TaV2Mg4 (space group Immm, #71) | ML-r²SCAN | Debye temperature 377 K
Ag2CdSnTe4 (space group Pc, #7) | ML-r2SCAN+rVV10 | Debye temperature 150 K
ScTiCo4Ir6 (space group P4/mmm, #123) | ML-r²SCAN | Debye temperature 393 K
Ca5Pt9 (space group R-3m) | ML-r²SCAN | Debye temperature 265 K
SrAl2Ge2O8 (space group C2/c) | ML-r²SCAN | Debye temperature 385 K
LaIrCuIn5 (space group Imm2, #44) | ML-r²SCAN | Debye temperature 229 K
Ba24Sr9La2O35 (space group I-4m2, #119) | ML-r²SCAN | Debye temperature 319 K
Mg2NiSnIrRu (space group F-43m, #216) | ML-r²SCAN | Debye temperature 349 K
BaRh2Si2 (space group Fddd, #70) | ML-r²SCAN | Debye temperature 296 K
Pt2Cu3 (space group P63/mmc) | ML-r²SCAN | Debye temperature 305 K
K2WOI5 (space group Pnma, #62) | ML-r2SCAN+U+rVV10 | Debye temperature 131 K
N2Ni3 (space group I4/mmm, #139) | ML-r²SCAN | Debye temperature 497 K
Fe(NH3)2P2O4 (space group C2/c, #15) | ML-r2SCAN+U+rVV10 | Debye temperature 401 K
Y2NiZn3 (space group Pmm2, #25) | ML-r²SCAN | Debye temperature 267 K
Zr2Au2SnSi (space group P3m1) | ML-r²SCAN | Debye temperature 272 K
Ru4Al3Au (space group Pmmm, #47) | ML-r²SCAN | Debye temperature 447 K
Tb2Pt2ZnSn3 (space group Cm) | ML-r²SCAN | Debye temperature 235 K
TiRh2Al8 (space group Immm, #71) | ML-r²SCAN | Debye temperature 548 K
La2HfSb3Ru3Rh (space group C2, #5) | ML-r²SCAN | Debye temperature 277 K
Ti12As9Se2S (space group P63/mmc) | ML-r²SCAN | Debye temperature 471 K
Ca2MnAlCu5Se8 (space group I-4, #82) | ML-r²SCAN | Debye temperature 205 K
BaZnSnSe4 (space group R-3m, #166) | ML-r²SCAN | Debye temperature 185 K
NaCaCoF6 (space group P-31c, #163) | ML-r2SCAN+U | Debye temperature 375 K
Y6C2NS3 (space group Pnma, #62) | ML-r²SCAN | Debye temperature 500 K
ZrTi5C6 (space group Fdd2, #43) | ML-r²SCAN | Debye temperature 876 K
ZrTa3Cr3Si4C (space group I4mm, #107) | ML-r²SCAN | Debye temperature 525 K
Mg14Zn15InCu21P7 (space group P-3m1, #164) | ML-r²SCAN | Debye temperature 362 K
Na2Ti4O9 (space group C2/m) | ML-r²SCAN | Debye temperature 492 K
calcium selenite (space group Pnma, #62) | ML-r²SCAN | Debye temperature 412 K
Zr4Zn3Al (space group P4/mmm, #123) | ML-r²SCAN | Debye temperature 308 K
La5CdAl2 (space group I4/mcm, #140) | ML-r²SCAN | Debye temperature 173 K
CaMg2CdS4 (space group I4/mmm, #139) | ML-r²SCAN | Debye temperature 437 K